| crystal | space group | case | functional | remark | result |
|---|---|---|---|---|---|
| orthorhombic B6H10 | Cmc2_1 | - | ML-r²SCAN+rVV10 | - | hole mass 3.02 m_e |
| tetragonal Au4Ba2PtZn3 | I4mm | - | ML-r2SCAN | - | energy of formation -0.58 eV/atom |
| Al2O3-B2O3-Y2O3-SiO2 glass (24.6 mol% SiO2, 23.7 mol% B2O3 and 17.5 mol% Y2O3, balance Al2O3) | - | - | ML-r²SCAN+rVV10 | a learned potential made the glass | Young's modulus 95 GPa |
| Zn0.75Cd0.25Te/Hg0.1875Cd0.8125S0.375Se0.625 on ZnSe0.25Te0.75(001) | - | - | ML-HSE06 with spin–orbit coupling | this method failed a lab check | electron barrier from the first layer into the second -1.41 eV |
| rhombohedral Cd2MgSc6Zn6 | R-3 | - | ML-r2SCAN | - | predicted band gap 0.00 eV |
| amorphous Al59Ta25Ge16 oxide | - | - | ML-r²SCAN with HSE06's shift | a learned potential made the glass; this method failed a lab check | predicted Tauc gap 5.06 eV |
| Be0.8Ta0.2O1.11N0.12/GaN gate stack | - | - | ML-r²SCAN with hybrid band edges | a learned potential made the glass; this method failed a lab check | electron barrier 1.87 eV |
| trigonal Cl6KMgU (0001) | P-31c | - | ML-r²SCAN+rVV10 | - | ionization energy 3.15 eV |
| tetragonal Au2CuGeSe4 | I-42m | - | ML-r²SCAN+rVV10 | - | bulk modulus 70 GPa |
| tetragonal Sn | I4_1/amd | isolated Co impurity | ML-r2SCAN | - | heat of solution from its element 1.30 eV |
| monoclinic Mg3O8Ta2 | C2/c | - | ML-r2SCAN | - | predicted band gap 5.10 eV |
| rhombohedral Nb6Si | R-3m | - | ML-r2SCAN | - | bulk modulus 178 GPa |